Calculated results with some random noise added

crystal & system & method & remark & result \\
\hline
4H-SiC & complex of sulfur at a carbon site and a carbon atom at an interstitial site & approximate HSE06 & S_C–C_i(+3) is lower with its parts further apart; the host may rearrange around S_C–C_i(+3); S_C–C_i(+2) is lower with its parts further apart & +3/+2 thermodynamic level (from VBM) 0.41 eV \\
hexagonal GaN & vacant gallium site beside carbon on the gallium site & approximate HSE06 & - & transition level for +2/+1 relative to the VBM 0.51 eV \\